Machine-learned estimates follow: all values approximate what the named method would give, and none is a calculation or measurement. Some random noise has been added.

The entry for the NbPt2 (relaxed from COD 1523673)/Si(110) interface with the Cr_i defect (remark: an idealized interface) records the surrogate r2SCAN segregation energy (minimum dopant energy over interface sites minus its energy within the semiconductor) as about -1.6 eV.
The value we adopt for the surrogate r2SCAN interface segregation energy (lowest-energy interface site minus semiconductor bulk site) of the tantalum interstitial where MoNi4 meets Si(111) (remark: an idealized interface) is -2.5 eV.
Going by surrogate r2SCAN, the separation energy per unit area (after relaxation, impurity kept on the side that minimizes the energy) for Al(001) on TiO2(110) (rutile type) with nitrogen at a coverage of 1.08 ML between them (remark: not checked against measurements) should be 1.6 J/m^2.
Entry for the Mg4V cluster in diamond cubic Si (Fd-3m) after capturing the nickel interstitial (remark: all defects neutral): surrogate HSE06 stepwise interstitial binding energy = about 1.9 eV.
Question: For the silver-zinc pair (Ag_{i}–Zn_{i}) in quartz-type germania, what is the pair binding energy for neutral defects (positive if bound) in surrogate HSE06? Answer: about 0.75 eV.
We report the surrogate r2SCAN bulk-to-interface transfer energy (dopant energy at the best interface site minus that in the semiconductor) for nitrogen substituting for Si at the interface between Pd2Ge and SiGe(100) (remark: an idealized interface) as about -1.8 eV.
For reference, the surrogate HSE06 binding energy E<sub>b</sub> (positive means attraction) for neutral defects for La on Ge's site next to Ni on Ge's site in zinc-blende SiGe (F-43m, an ordered alloy) is 1.2 eV.
Density functional theory with surrogate r2SCAN puts the segregation energy (energy change on moving the dopant from inside the semiconductor to its most stable interface site) for the V3Ge/Si(110) interface with interstitial scandium (remark: an idealized interface) at -2.6 eV.
Result for the Ag interstitial complexed with a Cd-for-Ge substitution (Ag_i–Cd_Ge) in zinc-blende Si0.5Ge0.5 (ordered arrangement of the alloy atoms), surrogate HSE06 level, binding energy (positive if they attract) (between neutral defects): 1.8 eV.
The entry for a single selenium atom replacing Ge at the Ge(111) face beneath a layer of TiGe2 (remark: an idealized interface) records the surrogate r2SCAN dopant segregation energy as -2.8 eV.
Using surrogate HSE06, we find that the complex binding energy (positive = bound) for neutral pair from neutral constituents for Nb in an interstitial position paired with a Pt substitutional on B (Nb_i–Pt_B) in h-boron nitride is about 4.01 eV.
For one tantalum atom in an interstitial position at the plane of contact between Ni4B3 (relaxed from COD 1510942) and Si(100) (remark: an idealized interface), the dopant segregation energy at the surrogate r2SCAN level of theory is about -3.5 eV.
When the W(110)/rhombohedral perovskite-type LaAlO3(10-14) junction incorporating magnesium impurities at 9.9e14 cm⁻² (remark: not checked against measurements) is treated with surrogate r2SCAN, the relaxed film-substrate work of separation is 1.3 J/m^2.
The surrogate r2SCAN number for the work of separation after relaxation of the Pb(001)/Sn-terminated 211 MAX-type Zr2SnC(0001) interface after the addition of 8.7 atoms/nm² of hydrogen (remark: not checked against measurements) is 0.18 J/m^2.
